Na6Sr11Mn2Sb2O13 in R-3, at 300 K; ML-r2SCAN+rVV10; thermal diffusivity α (lattice only) 1.07 mm²/s
LiMg4CdCuTe6 in Cc, at 300 K; ML-r2SCAN+rVV10; thermal diffusivity α (lattice only) 2.76 mm²/s
BaSr2CaSb2O in I4mm, at 300 K; ML-r2SCAN+rVV10; thermal diffusivity α (lattice only) 1.83 mm²/s
SbO(AsO4) in P212121, at 300 K; ML-DFT (r2SCAN); thermal diffusivity α (lattice only) 3.16 mm²/s
Ga2BiAsO7 in Pmma, at 300 K; ML-r2SCAN+U; thermal diffusivity α (lattice only) 1.38 mm²/s
K4Ce3PuSe8 in R-3m, at 300 K; ML-r2SCAN+rVV10; thermal diffusivity α (lattice only) 1.96 mm²/s
CaSn2Pt3Se3S6 in I-4, at 300 K; ML-r2SCAN+rVV10; thermal diffusivity α (lattice only) 1.26 mm²/s
Cr8Cu9Ge2Se4O16 in P-3m1, at 300 K; ML-DFT (r2SCAN); thermal diffusivity α (lattice only) 5.7 mm²/s
Mn2CoF6 in P21/c, at 300 K; ML-r2SCAN+U; thermal diffusivity α (lattice only) 1.37 mm²/s
BaLi2PdSe4 in I222, at 300 K; ML-r2SCAN+rVV10; thermal diffusivity α (lattice only) 0.75 mm²/s
KGd2AgSe4 in Cmcm, at 300 K; ML-r2SCAN+rVV10; thermal diffusivity α (lattice only) 1.05 mm²/s
TeOF2 in C2221, at 300 K; ML-r2SCAN+rVV10; thermal diffusivity α (lattice only) 0.56 mm²/s